Surrogate-model predictions

Within surrogate r2SCAN+rVV10, a Ta<sub>5</sub>Si<sub>3</sub> (101) [I4/mcm]/NdB<sub>6</sub> (111) [Pm-3m] stack is found to have a work of separation of 3.1 J/m².

an Ag (100) [Fm-3m]/KHoS<sub>2</sub> (0001) [R-3m] stack was studied in surrogate r2SCAN+rVV10 (remark: this method failed a lab check: work of separation), where its work of separation equals 0.3 J/m².

Within surrogate r2SCAN+rVV10, a Ni<sub>2</sub>B (110) [I4/mcm]/ZrB<sub>2</sub> (0001) [P6/mmm] stack is found to have a work of separation of 5.3 J/m².

a Th (100) [Fm-3m]/SrSe (100) [Fm-3m] stack was studied in surrogate r2SCAN+rVV10 (remark: this method failed a lab check: work of separation), where its work of separation equals 0.7 J/m².

an YGa<sub>2</sub> (10-11) [P6/mmm]/YP (100) [Fm-3m] stack was studied in surrogate r2SCAN+rVV10, where its work of separation equals 1.5 J/m².

P4/mbm Nb3B2(100) on I4/mcm Zr2Ni(101) was studied in surrogate r2SCAN+rVV10, where its work of separation equals 4.3 J/m².

a Zr (10-10) [P6<sub>3</sub>/mmc]/Ba<sub>2</sub>PCl (0001) [R-3m] stack was studied in surrogate r2SCAN+rVV10 (remark: this method failed a lab check: work of separation), where its work of separation equals 0.9 J/m².

a BaCu<sub>2</sub>O<sub>2</sub> (100) [I4<sub>1</sub>/amd]/YPO<sub>4</sub> (110) [I4<sub>1</sub>/amd] stack was studied in surrogate r2SCAN+rVV10, where its work of separation equals 0.8 J/m².

a Ti<sub>5</sub>Al<sub>2</sub>C<sub>3</sub> (0001) [R-3m]/AlGaN<sub>2</sub> (110) [Pmc2<sub>1</sub>] [wurtzite (10-10)] stack was studied in surrogate r2SCAN+rVV10 (remark: this method failed a lab check: work of separation), where its work of separation equals 3.9 J/m².